These calculated values have been blurred a little, so none is exact

Crystal, Symmetry, Case, Functional, Remark, Ε(+8/+7) − E_V [eV]
monoclinic HfO2, P21/c, nearest-neighbour configuration of W on the Hf sublattice and the C_O substitutional defect, approximate HSE06, the host may rearrange around C_O–W_Hf(+8); C_O–W_Hf(+8) may not be converged; the host may rearrange around C_O–W_Hf(+7); C_O–W_Hf(+7) may not be converged; C_O–W_Hf can rearrange into a lower defect, 1.62